MnNiSiZn (F-43m) | ML-r²SCAN | interband ε2 at 5 eV: 10